orthorhombic Ba2 F1 O3 P1 (Pnma, #62) | ML-r2SCAN | εs 12
GeSbSe (C2/m) | ML-r²SCAN and r²SCAN+rVV10 | εs 15
triclinic Ba3 Fe2 O9 Zn1 (P-1, #2) | ML-r²SCAN+U and HSE06 | εs 23
Cd2ZnAlSn2As5Se (P1) | ML-HSEsol | εs 13
triclinic Bi3 O7 V1 (P-1, #2) | ML-r²SCAN+U and HSE06 | εs 31
monoclinic F7 Pu1 Sc1 (P21, #4) | ML-r²SCAN0 | εs 8
V2Te2O9 (Fdd2) | ML-r2SCAN | εs 20
tetragonal C2 O6 Ti1 (I-42d, #122) | ML-r2SCAN | εs 16
cubic Ba1 S4 Sr3 (Pm-3m, #221) | ML-r²SCAN and r²SCAN+rVV10 | εs 12
Ho2Cu(SBr4)2(NpBr3)2 (P-1) | ML-r²SCAN and HSE06 | εs 7
tetragonal As1 O5 V1 (P4/n, #85) | ML-r2SCAN | εs 13
VMo2Se2Te4 (P3m1) | ML-r²SCAN+U+rVV10 and HSE06 | εs 14